Approximate values from a learned model for real and hypothetical materials:

Crystal, Symmetry, Case, Theory, Remark, Result
C10H11BrN3O3Re, P-1, -, ML-r2SCAN+rVV10, -, predicted band gap 2.75 eV
NaLi9Sb4TeSe13, R3m, -, ML-HSE06 hybrid DFT, -, predicted band gap 1.95 eV
Zr₂Si₃Te, Cmcm, -, ML-r2SCAN meta-GGA, -, shear modulus 53 GPa
aluminium nitride, P6₃mc, point defect P_N, ML-r2SCAN with HSE06 band edges, further charges may be stable, transition level above valence band (+1/0) 1.03 eV
Fe₃Hg₃Te₂O₄, P2₁/c, -, ML-r2SCAN meta-GGA, -, shear modulus 14.1 GPa
cadmium pyrosulfate, P2₁/c, -, ML-r2SCAN meta-GGA, -, static dielectric constant 5.49
Si₁₁Te₃₇Se₅₂ glass (at.%), -, -, ML-r2SCAN+rVV10, a learned potential made the glass, density 4.63 g/cm³
SrPbZn₂Ge₈N₁₄, P3, -, ML-r2SCAN meta-GGA, -, electronic permittivity by r2SCAN 5.76